Estimates, from a fitted model

Example 2.3. plutonium disulfide (PuS2) (Fm-3m, #225) has an ML-estimated formation enthalpy of -1.84 eV/atom.
Meanwhile, the ML-estimated volume per atom V₀ of NpGe2Pd2 is 18.6 Å³ per atom.